Machine-learning estimates, not calculations

According to ML-estimated HSE06, a complex of La at a Hf site and P in place of one O atom in m-HfO2 (remark: shallow levels aren't counted) has a transition level above valence band (+2/0) of 2.59 eV.

At the ML-predicted HSE06 level, P on C's site next to a vacancy of C in 4H-SiC (P63mc) (remark: shallow levels aren't counted) shows a thermodynamic +3/+1 level above the valence band of 1.09 eV.

At the ML-HSE06 level, a nearest-neighbor pair of interstitial Cu and an extra, interstitial C atom in diamond cubic Si shows a binding energy (positive if they attract) (C_i(0) + Cu_i(+1) → C_i–Cu_i(+1)) of 0.81 eV.